Estimates for ideal, clean interfaces

* FeAl3Si2(001) (Pbcn) covered by BaAg2(112) (Imma): estimated r2SCAN+rVV10 interfacial work of separation 2.29 J m-2
* NdCd(110) (Pm-3m) covered by Sr(0001) (P63/mmc): estimated r2SCAN+rVV10 interfacial work of separation 1.19 J m-2
* Ni(001) bonded to FeB-type TiB(210): estimated r2SCAN+rVV10 (remark: this method has passed no lab check, and failed one on pairs that react) interfacial work of separation 4.97 J m-2
* Er2O2Se(0001) (P-3m1) covered by HfRu(100) (Pm-3m): estimated r2SCAN+rVV10 (remark: this method failed a lab check: work of separation) interfacial work of separation 2.59 J m-2
* SiO2(10-11) (P3221) covered by Nb5Si3(110) (I4/mcm): estimated r2SCAN+rVV10 (remark: this method failed a lab check: work of separation) interfacial work of separation 3.2 J m-2
* Ibam V6Si5(010) on Pm-3m ScRh3(100): estimated r2SCAN+rVV10 interfacial work of separation 5.46 J m-2
* LaPd3(110) (Pm-3m) covered by Ta5Si3(110) (I4/mcm): estimated r2SCAN+rVV10 interfacial work of separation 3.69 J m-2
* K(100) (Im-3m) covered by LaCd(100) (Pm-3m): estimated r2SCAN+rVV10 interfacial work of separation 0.73 J m-2
* ZrNi3(0001) (P63/mmc) covered by LaZn(110) (Pm-3m): estimated r2SCAN+rVV10 interfacial work of separation 2.95 J m-2
* KLaO2(0001) (R-3m) covered by ZrO2(111) (Fm-3m): estimated r2SCAN+rVV10 interfacial work of separation 0.36 J m-2
* HoRh(110) (Pm-3m) covered by ScTe(10-11) (P63/mmc): estimated r2SCAN+rVV10 interfacial work of separation 1.87 J m-2
* RbSmSe2(10-14) (R-3m) covered by GeF2(100) (P212121): estimated r2SCAN+rVV10 interfacial work of separation 0.51 J m-2
* BaAg5(11-21) (P6/mmm) covered by Ti2AlC(0001) (P63/mmc): estimated r2SCAN+rVV10 interfacial work of separation 2.68 J m-2
* Pt2Si3(0001) (P63/mmc) covered by Ti3B4(001) (Immm): estimated r2SCAN+rVV10 interfacial work of separation 3.68 J m-2
* Na(110) (Im-3m) covered by Cs(100) (Im-3m): estimated r2SCAN+rVV10 interfacial work of separation 0.24 J m-2
* Co2MnGa(111) (Fm-3m) covered by Ni3Sn4(001) (C2/m): estimated r2SCAN+rVV10 interfacial work of separation 3.43 J m-2